Surrogate-model predictions for known or invented materials (not first-principles results):

Calculations on the ZrAg2(10-12) surface [P6/mmm] with ML-r2SCAN yield an E_vac − EF of 3.9 eV.

Calculations on crystalline HfW on top of HfSiO4 with ML-r2SCAN (remark: a learned potential made the glass) yield a work per unit area to separate the interface without relaxation of 2.9 J/m2.